A fitted model's guesses

## single-layer WSSe (Se side down) contacted by Al(111)
ML-r²SCAN+rVV10 results
unrelaxed work of separation: 0.4 J/m²

## single-layer BiOCl contacted by Tl(0001)
ML-r²SCAN+rVV10 results
unrelaxed work of separation: 0.3 J/m²

## single-layer MoTe2 contacted by Zn(0001)
ML-r²SCAN+rVV10 results
unrelaxed work of separation: 0.5 J/m²

## monolayer GeS on TiN(110)
ML-r²SCAN+rVV10 results
unrelaxed work of separation: 3.4 J/m²

## single-layer MoSe2 contacted by Cd(10-10)
ML-r²SCAN+rVV10 results
unrelaxed work of separation: 0.4 J/m²

## monolayer SnS on Rh(111)
ML-r²SCAN+rVV10 results
unrelaxed work of separation: 2.0 J/m²

## single-layer ZrNCl contacted by Ir(111)
ML-r²SCAN+rVV10 results
unrelaxed work of separation: 0.4 J/m²

## single-layer PdSe2 contacted by Hf(0001)
ML-r²SCAN+rVV10 results
unrelaxed work of separation: 5.5 J/m²

## single-layer α-In2Se3 (tetrahedral In down) contacted by Ti(11-20)
ML-r²SCAN+rVV10 results
unrelaxed work of separation: 6.4 J/m²

## single-layer MoSi2N4 contacted by Ti2CCl2
ML-r²SCAN+rVV10 results
unrelaxed work of separation: 0.3 J/m²

## single-layer ZrS2 contacted by Ir(110)
ML-r²SCAN+rVV10 results
unrelaxed work of separation: 2.4 J/m²

## single-layer antimonene contacted by Bi(01-12)
ML-r²SCAN+rVV10 results
unrelaxed work of separation: 0.3 J/m²

## monolayer InSe on Pb(111)
ML-r²SCAN+rVV10 results
unrelaxed work of separation: 0.4 J/m²

## single-layer α-In2Se3 (tetrahedral In down) contacted by Pd(100)
ML-r²SCAN+rVV10 results
unrelaxed work of separation: 1.8 J/m²

## single-layer BiOI contacted by IrO2(110)
ML-r²SCAN+rVV10 results
unrelaxed work of separation: 0.7 J/m²

## single-layer MoTe2 contacted by WSi2(110)
ML-r²SCAN+rVV10 results
unrelaxed work of separation: 1.0 J/m²